ML estimates for materials that may not exist (not first-principles results)

Fm-3m BaF2 (110)/P63/mmc InSe (0001) heterointerface, coincidence cell 2 by ML-r²SCAN+rVV10 with HSE06 band edges -> barrier height for holes going from BaF2 to InSe -2.77 eV
YSc2B12 [I4/mmm], (112) surface by ML-DFT (r2SCAN) -> electron work function 4.20 eV
β-Al0.75In0.5Ga0.75O3/β-Al1.5Ga0.5O3 on β-Al0.75In0.25GaO3(010) by an ML model of a dielectric-dependent hybrid + SOC (remark: this method failed a lab check) -> barrier height for holes going from β-Al0.75In0.5Ga0.75O3 to β-Al1.5Ga0.5O3 0.20 eV
a-Ge6As17Te9Se68 (at.%) by ML-hybrid DFT (HSE06) (remark: a learned potential made the glass) -> predicted electronic band gap ignoring tail states 2.04 eV
Y3Lu6Hf2Ag8N2 [R-3m] by ML-DFT (r2SCAN) -> rigidity modulus 39.8 GPa
LaMg3Cu8 [R3m] by ML-DFT (r2SCAN) -> ρ(300 K) 25.3 μΩ·cm
Pbca HfO2(010) on Fm-3m HfO2(110) by ML-r²SCAN+rVV10 with HSE06 band edges -> barrier height for holes going from the film to the substrate -0.33 eV
Al11Sn8 [Pnma], (100) surface by ML-DFT (r2SCAN) -> electron work function 4.31 eV
AlAsSb (Sb content 25%)–Zn0.375Mg0.625S0.875Se0.125 heterointerface on a (001) GaAs substrate by ML-HSE06 + SOC (remark: this method failed a lab check) -> barrier height for electrons going from AlAs0.75Sb0.25 to Zn0.375Mg0.625S0.875Se0.125 0.13 eV
a-Ge22Si21As18Te7S32 (at.%) by ML-r²SCAN+D3 (remark: a learned potential made the glass) -> formation energy per atom -0.17 eV/atom
SrNi2(PO4)2 [P-1], absolute temperature 300 K by ML-r²SCAN+U -> κ_L (isotopically pure) 2.53 W/(m K)
Nb3Te4 [P63/m], Te migration by the vacancy mechanism, path: the easiest by ML-r²SCAN on a learned potential's paths -> migration barrier 1.77 eV
I4/mmm In (101) on F-43m AlAs (110) by ML-r²SCAN+rVV10 with HSE06 band edges (remark: this method failed a lab check) -> electron Schottky barrier 1.00 eV
Zn3PtCu4 [P4/mmm] by ML-DFT (r2SCAN) -> bulk modulus 153 GPa
Ba6La2Zr10Al12Cu3Si9 [P-4m2], Cu and Si on each other's sites, charge: 0 by ML-DFT (r2SCAN) -> energy required to interchange two atoms on nearby lattice sites 0.37 eV
stack of two VPtTe2 monolayers by ML-r²SCAN+rVV10 (remark: this method failed a lab check) -> interlayer separation energy 0.415 J/m2